# Learned estimates of DFT results for known or invented materials

* hexagonal GaN(10-10)/Ca2Si(001) heterojunction: ML-r²SCAN+rVV10 with HSE06 band edges conduction-band edge of GaN above that of Ca2Si 0.28 eV